Surrogate-model predictions for materials that may not exist (not calculations).

With ML-r²SCAN, we obtain for LaN4Zr2 (space group Pnma) a compression modulus of 176 GPa.
With ML-r²SCAN, we obtain for AsSbSi (space group Pbam) a compression modulus of 18.2 GPa.